Neural-network predictions for known or invented materials (not first-principles results)

Crystal & Space group & Functional & ΣI_IR [km/mol] \\
\hline
Bi$_2$Sr$_2$O$_2$Se$_3$ & C2/m, No. 12 & ML-r2SCAN & 5603 \\
HgSrS$_2$ & Pmc2$_1$, No. 26 & ML-r2SCAN & 1305 \\